Estimated by a model fitted to DFT

compound; theory; remark; result
YNi2 (111) [Fd-3m]/IrF3 (0001) [R-3c] junction; surrogate r2SCAN+rVV10; this method failed a lab check: work of separation; interface separation energy 5.85 J/m^2
CuAl2 (110) [I4/mcm]/NbFeSb (110) [F-43m] junction; surrogate r2SCAN+rVV10; this method failed a lab check: work of separation; interface separation energy 2.67 J/m^2
Mo5Si3 (110) [I4/mcm]/Cu2CdSiTe4 (110) [I-42m] junction; surrogate r2SCAN+rVV10; this method failed a lab check: work of separation; interface separation energy 2.19 J/m^2
MgAl2O4 (001) (spinel type) with a NiAl (110) overlayer; surrogate r2SCAN+rVV10; this method failed a lab check: a work of adhesion's change between two substrates; work of interfacial separation per unit area 0.62 J/m^2